Calculated results with some random noise added

We ran approximate HSE06 on an extra, interstitial copper atom beside lutetium substituting for hafnium in monoclinic HfO2 (P21/c) and found that its fixed-charge binding energy for Lu_Hf(-1) + Cu_i(+1) → Lu_Hf–Cu_i(0) is 0.19 eV.